Estimates, from a fitted model

# ML-estimated direct energy gap [eV]; ML-estimated band gap [eV]; ML-estimated modulus of compression [gigapascals]; ML-estimated shear modulus [GPa]
NbAg<sub>3</sub>Se<sub>4</sub>: 2.43 2.05 23 11.4
Sr<sub>2</sub>Si<sub>5</sub>N<sub>8</sub>: 4.59 4.28 160 98
HoAgTe<sub>2</sub> [P2<sub>1</sub>]: 1.32 1.19 45 21.8
Ge<sub>0.93</sub>Sn<sub>0.07</sub>: 0.61 0.54 71 45.3
Rb<sub>1.9</sub>Ag<sub>0.1</sub>CrO<sub>4</sub>: 2.77 2.05 28 11.3
Sr<sub>5</sub>V<sub>4</sub>O<sub>15</sub>: 4.42 3.34 66 33.3
LiFe2F7: 3.88 3.53 52 33.6
Na<sub>2</sub>Ag<sub>2</sub>SeS<sub>3</sub>: 1.85 1.68 31 12.0